# Machine-learning estimates for real and hypothetical materials (not first-principles results)

[ML-r2SCAN+rVV10] La3Sc18Nb4Ge2Te32 [R3]: estimated bandgap = 0.1 eV